monoclinic TaSe₂SO₂ [Pm, no. 6] by ML-r2SCAN+rVV10 => elastic stiffness constant C44 13.4 GPa
monoclinic Bi₃PO₃ [C2/m, no. 12] by ML-r2SCAN => elastic stiffness constant C44 20.6 GPa
monoclinic TiZrSr₂O₆ [C2/c, no. 15] by ML-r2SCAN => elastic stiffness constant C44 90.3 GPa
rhombohedral Pt₁₂Ru₄Cu₃Co₂₀La [R-3m, no. 166] by ML-r2SCAN => elastic stiffness constant C44 66.5 GPa
triclinic Au₂AgH₈ [P-1, no. 2] by ML-r2SCAN+rVV10 => elastic stiffness constant C44 10.4 GPa
SrCa2Te3 [P-3m1] by ML-r2SCAN => elastic stiffness constant C44 31.9 GPa
CaY2Se4 [I-42d] by ML-r2SCAN+rVV10 => elastic stiffness constant C44 29.2 GPa
rhombohedral Mo₅VFe₄Na₉O₂₈ [R3m, no. 160] by ML-r2SCAN+U => elastic stiffness constant C44 30.3 GPa